Estimates, from a fitted model

For each compound: ML-estimated elastic constant C11 [gigapascals]; ML-estimated bulk modulus B [GPa]
Sb0.02As0.98 is 117 40
Ca2.99Al0.04Si3Fe1.96Co0.01O12 is 285 160
NaI0.25Br0.75 is 35.9 19
TiVBr is 118 46
K3BaInF8 is 68 37
Sc0.99Nb0.01Ga2 is 156 90
Mn0.41Fe0.59 is 164 120
Mo0.9As0.1 is 406 250
F2 is 6.3 4.0
HoFe2B2C is 317 180
TlAg is 59 52
SnRu3 is 346 230
europium oxyfluoride (P4/nmm) is 207 130
Cs1.5K0.5 is 3.63 2.3
TmAl4VS10 is 85 56
Nb0.7Mo0.3 is 305 200